Properties predicted by machine learning for materials that may not exist (not first-principles results)

According to ML-r²SCAN+rVV10 with HSE06 band edges, PbSe (110) with an InBi (001) overlayer (remark: this method failed a lab check) has an electron injection barrier of 0.00 eV.
According to ML-r²SCAN+rVV10 with HSE06 band edges, InGaSb$_2$ (100) [zincblende (110)] with a Mo$_2$C (010) overlayer (remark: this method failed a lab check) has an electron injection barrier of -0.01 eV.
According to ML-r²SCAN+rVV10 with HSE06 band edges, CaMnO$_3$ (010) with an In (110) overlayer (remark: this method failed a lab check) has an electron injection barrier of -0.26 eV.
According to ML-r²SCAN+rVV10 with HSE06 band edges, SnO$_2$ (101) with a HfTe$_2$ (0001) overlayer (remark: this method failed a lab check) has an electron injection barrier of 0.10 eV.
According to ML-r²SCAN+rVV10 with HSE06 band edges, Zn$_2$V$_2$O$_7$ (021) with a FeNi$_3$ (111) overlayer (remark: this method failed a lab check) has an electron injection barrier of 0.44 eV.
According to ML-r²SCAN+rVV10 with HSE06 band edges, ScAlO$_3$ (110) with a TiIr$_3$ (110) overlayer (remark: this method failed a lab check) has an electron injection barrier of 2.89 eV.
At the ML-r²SCAN+rVV10 with HSE06 band edges level, P-3m1 Sb2Te(0001) on Fm-3m NaCl(100) (remark: this method failed a lab check) shows an electron injection barrier of 3.47 eV.
At the ML-r²SCAN+rVV10 with HSE06 band edges level, I4/mmm TaNi2(110) on Pnma YAlO3(001) (remark: this method failed a lab check) shows an electron injection barrier of 3.26 eV.
According to ML-r²SCAN+rVV10 with HSE06 band edges, P63/mmc Er(10-10) on Pnma ScAlO3(001) (remark: this method failed a lab check; 4f levels left out) has an electron injection barrier of 1.99 eV.
According to ML-r²SCAN+rVV10 with HSE06 band edges, C2/m Pt3Si(110) on Fm-3m Li3Sb(111), fit 2 (remark: this method failed a lab check) has an electron injection barrier of 0.80 eV.
At the ML-r²SCAN+rVV10 with HSE06 band edges level, Cmcm VB(010) on Fm-3m PbS(100) (remark: this method failed a lab check) shows an electron injection barrier of -0.10 eV.
At the ML-r²SCAN+rVV10 with HSE06 band edges level, ZrMo$_2$O$_8$ (001) with a Be (10$\bar{1}$1) overlayer, coincidence cell 2 (remark: this method failed a lab check) shows an electron injection barrier of 0.35 eV.
At the ML-r²SCAN+rVV10 with HSE06 band edges level, GaSb (110) with a PdTe (10$\bar{1}$0) overlayer (remark: this method failed a lab check) shows an electron injection barrier of 0.60 eV.
At the ML-r²SCAN+rVV10 with HSE06 band edges level, ZrSiO$_4$ (110) with a RhTe (10$\bar{1}$0) overlayer (remark: this method failed a lab check) shows an electron injection barrier of 2.50 eV.
According to ML-r²SCAN+rVV10 with HSE06 band edges, monoclinic Al$_2$O$_3$ (100) with a Ti$_3$B$_4$ (001) overlayer (remark: this method failed a lab check) has an electron injection barrier of 1.24 eV.
At the ML-r²SCAN+rVV10 with HSE06 band edges level, Ar (111) with a Ni$_3$Si (100) overlayer (remark: this method failed a lab check) shows an electron injection barrier of 3.84 eV.
According to ML-r²SCAN+rVV10 with HSE06 band edges, Ag$_4$SiO$_4$ (110) with a Ti$_2$N (210) overlayer (remark: this method failed a lab check) has an electron injection barrier of 0.32 eV.
At the ML-r²SCAN+rVV10 with HSE06 band edges level, CaZrO$_3$ (010) with an Au (110) overlayer (remark: this method failed a lab check) shows an electron injection barrier of 2.63 eV.
According to ML-r²SCAN+rVV10 with HSE06 band edges, Ca$_4$As$_2$O (001) with a Cu (111) overlayer (remark: this method failed a lab check) has an electron injection barrier of 0.44 eV.
At the ML-r²SCAN+rVV10 with HSE06 band edges level, Fm-3m NiSi2(111) on Fm-3m HfO2(111) (remark: this method failed a lab check) shows an electron injection barrier of 1.38 eV.
At the ML-r²SCAN+rVV10 with HSE06 band edges level, Fm-3m TaC(100) on Pnna SnWO4(010) (remark: this method failed a lab check) shows an electron injection barrier of 0.02 eV.
At the ML-r²SCAN+rVV10 with HSE06 band edges level, K$_3$AuO (110) with a cubic NbN (100) overlayer (remark: this method failed a lab check) shows an electron injection barrier of 0.64 eV.
At the ML-r²SCAN+rVV10 with HSE06 band edges level, Mg$_2$Sn (111) with a NbIr (110) overlayer (remark: this method failed a lab check) shows an electron injection barrier of 0.00 eV.
At the ML-r²SCAN+rVV10 with HSE06 band edges level, CaS (100) with a V$_2$GaC (0001) overlayer (remark: this method failed a lab check) shows an electron injection barrier of 0.18 eV.
According to ML-r²SCAN+rVV10 with HSE06 band edges, AlInAs$_2$ (100) [zincblende (110)] with a NbAu$_2$ (10$\bar{1}$0) overlayer (remark: this method failed a lab check) has an electron injection barrier of 0.64 eV.
According to ML-r²SCAN+rVV10 with HSE06 band edges, tetragonal BaTiO$_3$ (110) with a LaBi (100) overlayer (remark: this method failed a lab check) has an electron injection barrier of 0.03 eV.
According to ML-r²SCAN+rVV10 with HSE06 band edges, Ccce AuSn4(010) on Fm-3m CaO(100) (remark: this method failed a lab check) has an electron injection barrier of 2.54 eV.
According to ML-r²SCAN+rVV10 with HSE06 band edges, tetragonal PbTiO$_3$ (100) with a NbGe$_2$ (0001) overlayer (remark: this method failed a lab check) has an electron injection barrier of 0.59 eV.
At the ML-r²SCAN+rVV10 with HSE06 band edges level, Im-3m Mo(110) on Fm-3m Cs2ZrCl6(111) (remark: this method failed a lab check) shows an electron injection barrier of 0.71 eV.
According to ML-r²SCAN+rVV10 with HSE06 band edges, CaS (100) with a NiSi$_2$ (110) overlayer (remark: this method failed a lab check) has an electron injection barrier of 1.56 eV.
At the ML-r²SCAN+rVV10 with HSE06 band edges level, cubic ZnS (110) with a Ti$_8$C$_5$ (0001) overlayer (remark: this method failed a lab check) shows an electron injection barrier of 0.70 eV.
According to ML-r²SCAN+rVV10 with HSE06 band edges, BaAu$_2$O$_4$ (110) with a TiB$_2$ (0001) overlayer (remark: this method failed a lab check) has an electron injection barrier of 1.32 eV.